Compound	Symmetry	Theory	Compressional wave velocity [km s⁻¹]
Na2BaSi4	Ima2	ML-r²SCAN+rVV10	4.37
C8NbCsN4O2	P-1	ML-r²SCAN+rVV10	3.18